1. BiCr2InO6 (space group #146), at 300 K: ML-r2SCAN+U isotopically pure lattice thermal conductivity 7 W/(m K)
2. Cu9Ti3Si16Ga2O50 (space group #1): ML-r2SCAN+U+rVV10 bulk modulus 72 GPa
3. magnesium cyanamide (space group #166), Pd atom occupying a Mg lattice site: ML-r2SCAN with HSE06 band edges (remark: further charges may be stable) transition level above valence band (+1/0) 0.7 eV
4. Ru3Ge9B36C (space group #160): ML-r2SCAN (remark: without LO-TO splitting) highest zone-center phonon 1079 cm⁻¹
5. Rh3O2As (space group #213): ML-PBEsol bulk modulus 213 GPa
6. crystalline W3Al on amorphous ZrO2: ML-r2SCAN (remark: a learned potential made the glass; this method failed a lab check) effective work function 3.9 eV
7. Al6SbAsO6 (space group I-42m): ML-GW (G0W0@r2SCAN) predicted band gap 3.5 eV
8. Al0.0625Ga0.9375As0.5P0.5/Zn0.5Mg0.5S0.875Se0.125 on InP(001): ML-HSE06 + SOC (remark: this method failed a lab check) hole barrier from the first layer into the second 1.6 eV